Machine-learning estimates, not calculations

Calculations on a vacancy of O next to interstitial Cr in monoclinic HfO2 [P21/c] with estimated HSE06 hybrid DFT yield an association energy (Vac(O) (q = 0) + Cr(i) (q = -1) -> (Vac(O)–Cr(i)) (q = -1), energy cost of separating the pair) of 1.36 eV.